Neural-network predictions for known or invented materials:

Calculations on ZnGeF4 (C2/c) with ML-r2SCAN+rVV10 yield an electron effective mass of 0.85 m_0.
With ML-r2SCAN+rVV10, we obtain for Rb2SeI2Cl4 (I4/mmm) an electron effective mass of 0.37 m_0.
Calculations on C$_{5}$H$_{8}$O$_{7}$P$_{2}$S$_{2}$ (C2/c) with ML-DFT-r2SCAN yield an electron effective mass of 6.1 m_0.
With ML-DFT-r2SCAN, we obtain for orthorhombic CuNb$_{2}$O$_{6}$ an electron effective mass of 6.9 m_0.
With ML-r2SCAN+rVV10, we obtain for C$_{6}$H$_{18}$N$_{4}$O$_{7}$S$_{2}$ (P$\bar{1}$) an electron effective mass of 9.4 m_0.
With ML-r2SCAN+rVV10, we obtain for P$_{2}$H$_{4}$·H$_{2}$O (P3$_{1}$21) an electron effective mass of 1.00 m_0.
Calculations on CeVSbO$_{6}$ (P$\bar{3}$1c) with ML-r2SCAN+U yield an electron effective mass of 18.8 m_0.
With ML-r2SCAN+U+rVV10, we obtain for TlFeCl$_{4}$ (Pnna) an electron effective mass of 24.6 m_0.
Calculations on Ca$_{9}$Zn$_{2}$Bi$_{2}$S$_{14}$ (P1) with ML-r2SCAN+rVV10 yield an electron effective mass of 0.58 m_0.
With ML-r2SCAN+rVV10, we obtain for RbSc$_{2}$PS$_{2}$ (P$\bar{3}$m1) an electron effective mass of 0.47 m_0.
With ML-DFT-r2SCAN, we obtain for BaP3NO11 (P21/c) an electron effective mass of 26.2 m_0.
With ML-r2SCAN+rVV10, without spin-orbit coupling, over all directions, we obtain for BiZnS2Cl (P-1) an electron effective mass of 0.54 m_0.
With ML-DFT-r2SCAN, we obtain for Mg$_{2}$LaTaN$_{4}$ (Pmn2$_{1}$) an electron effective mass of 0.78 m_0.
Calculations on Na$_{2}$LiTlBr$_{4}$ (Cmcm) with ML-r2SCAN+rVV10 yield an electron effective mass of 0.78 m_0.
With ML-DFT-r2SCAN, we obtain for Ba$_{9}$La$_{3}$Ca$_{5}$Nb$_{7}$O$_{36}$ (Pmm2) an electron effective mass of 1.27 m_0.
With ML-r2SCAN+U, we obtain for Pb$_{2}$NiNpO$_{8}$ (Cmmm) an electron effective mass of 1.70 m_0.
Calculations on Ca$_{2}$Si$_{2}$Se$_{5}$ (P2$_{1}$/c) with ML-r2SCAN+rVV10 yield an electron effective mass of 0.82 m_0.
With ML-DFT-r2SCAN, we obtain for Ca$_{2}$LaVN$_{4}$ (Pmn2$_{1}$) an electron effective mass of 1.73 m_0.
Calculations on TlPTeO5 (P-1) with ML-DFT-r2SCAN yield an electron effective mass of 1.14 m_0.
Calculations on BaSrMnSe$_{3}$ (Cmcm) with ML-r2SCAN+rVV10 yield an electron effective mass of 0.62 m_0.
With ML-DFT-r2SCAN, we obtain for Be$_{4}$GeS$_{4}$ (P4) an electron effective mass of 0.43 m_0.
With ML-r2SCAN+rVV10, we obtain for PuZr$_{2}$InSbSeO$_{12}$ (P$\bar{1}$) an electron effective mass of 28 m_0.
With ML-r2SCAN+rVV10, we obtain for HfTa$_{2}$O$_{7}$ (P2$_{1}$/c) an electron effective mass of 1.25 m_0.
With ML-DFT-r2SCAN, we obtain for Hg4TeMo2SeO12 (C2/m) an electron effective mass of 0.84 m_0.
With ML-DFT-r2SCAN, we obtain for Sr2GaAsS5 (R-3m) an electron effective mass of 0.34 m_0.
With ML-DFT-r2SCAN, we obtain for HoCdSbO (P4/nmm) an electron effective mass of 0.74 m_0.
With ML-r2SCAN+U, we obtain for Fe6RbF12 (P-1) an electron effective mass of 17.0 m_0.
Calculations on La6IrCl11 (C2/m) with ML-r2SCAN+rVV10 yield an electron effective mass of 5.4 m_0.
Calculations on InGaSb2 (P-4m2) with ML-r2SCAN+rVV10 yield an electron effective mass of 0.050 m_0.
With ML-r2SCAN+U, we obtain for RbPbBiF$_{6}$ (Cm) an electron effective mass of 1.14 m_0.
With ML-DFT-r2SCAN, we obtain for MgTiO2F2 (Cmmm) an electron effective mass of 1.94 m_0.
With ML-r2SCAN+U, we obtain for Ni$_{3}$(AsO$_{4}$)$_{2}$ (P$\bar{1}$) an electron effective mass of 0.43 m_0.